Wherever a method is named below, the value is a machine-learned estimate of what it would give, not a calculation or measurement. Some random noise has been added.

Estimated binding energy (separated minus paired, all defects neutral) for a pair of adjacent defects in InP comprising an interstitial H atom and a single Cu atom replacing In (estimated HSE06): 2.01 eV.
With estimated r2SCAN, the segregation energy (final minus initial energy as the dopant leaves the semiconductor interior for the best interface site) for the Ta_i defect placed at the Y3Ge5-on-Si(111) interface (remark: an idealized interface) is -0.3 eV.
Estimated r2SCAN puts the segregation energy (minimum dopant energy over interface sites minus its energy within the semiconductor) for one In atom in place of a host Si atom at the Si(110) face beneath a layer of NbGe2 (remark: an idealized interface) at about -1.0 eV.
The table lists the estimated HSE06 binding energy (energy released when two neutral defects form a neutral pair) for a complex of a single S atom replacing O and the As_O substitutional defect at nearest-neighbour separation in ZrO2 as 0.7 eV.
According to estimated r2SCAN+rVV10, the impurity-modified work of separation for the CuAu(101)-on-TiSi(210) (FeB structure) interface carrying a sheet density of 4.8e14 F atoms per cm² (remark: this method has passed no lab check, and failed one on pairs that react) equals 1.05 J/m2.
Our estimated r2SCAN estimate of the bulk-to-interface segregation energy for HfN on Si(111) with an interstitial Cr atom at the interface (remark: an idealized interface) is -0.87 eV.
We report the estimated r2SCAN segregation energy per atom (most stable interface position minus a position inside the semiconductor) for an interface between Rh2P (relaxed from COD 1539071) and SiGe(110) containing one Se atom in place of a host Si atom (remark: an idealized interface) as -2.2 eV.
Note on O-ended delafossite-type PtCoO2(0001) coated with Pd(001), with an amount of S equivalent to 2/3 ML at the boundary (remark: not checked against measurements): impurity-modified work of separation with estimated r2SCAN is 0.13 J/m².
In this work, the pairwise binding energy for a single Bi atom replacing N paired with Sb on the N sublattice at nearest-neighbour distance in cubic BN (remark: all defects neutral) at the estimated HSE06 level is 1.26 eV.
Turning to Au at an interstitial site at the buried interface of LaH2-covered Si(111) (remark: an idealized interface), the estimated r2SCAN segregation energy (dopant energy at the best interface site minus that inside the semiconductor) amounts to -1.7 eV.
Turning to Cu at an interstitial site with As at a site normally held by La as its nearest neighbour in La2O3 (remark: all defects neutral), the estimated HSE06 pairwise binding energy amounts to 1.79 eV.
Estimated HSE06 pair binding energy (energy of the isolated neutral defects minus that of the neutral pair) for a defect pair in zinc-blende GaAs with Sc at a site normally held by Ga next to the Pt_Ga substitutional defect: about 0.16 eV.
System: a complex of the O_i defect and one O atom in an interstitial position at nearest-neighbour separation in SiGe (remark: all defects neutral); functional: estimated HSE06; pair binding energy: 0.66 eV.
For the Co-on-Ge substitution adjacent to the Ru_i defect in SiGe, the binding energy (energy released when two neutral defects form a neutral pair) at the estimated HSE06 level of theory is about 1.7 eV.
For the relaxed separation work of the CuZn(110)-on-GaN(10-10) (wurtzite structure) interface carrying 12.2 atoms/nm² of Mn (remark: not checked against measurements), estimated r2SCAN yields 2.4 J/m2.
This section concerns Be on a host lattice site where Nb meets Ge(001) (remark: an idealized interface), whose segregation energy (energy change on moving the dopant from inside the semiconductor to its most stable interface site) in estimated r2SCAN is -1.05 eV.
For the O_i defect where amorphous Lu2O3 meets Ge(001) (remark: an idealized interface; a learned potential made the glass), the interfacial dopant segregation energy expected from estimated r2SCAN is -1.09 eV.
With estimated r2SCAN, the dopant segregation energy (best interface site relative to the semiconductor interior, negative if the interface is preferred) for the amorphous Hf0.6Mg0.4O1.6/Si(001) interface with an interstitial W atom (remark: an idealized interface; a learned potential made the glass) is about 0.3 eV.
